Estimates, from a fitted model

# ML-estimated band gap [electron volts]; ML-estimated formation enthalpy [eV per atom]; ML-estimated Vickers hardness H_V [GPa]; ML-estimated bulk modulus [GPa]
CsSnI5: 1.71 -0.80 0.62 7.9
ClBr: 2.50 -0.12 0.459 7.5
CsNb0.85Sn0.15WO6: 3.37 -2.48 5.2 83
Ba6Ga2GeSe11: 2.11 -1.68 2.47 36.4
In4TeSiSb2: 0.52 -0.14 2.52 47.0
SrAsSi3: 0.81 -0.43 5.9 64
Li2Ga2GeSe6 (space group Cc, #9): 2.60 -0.85 3.01 33.1
Mn0.94Pb0.06ZrSe3: 1.07 -1.23 2.20 45.1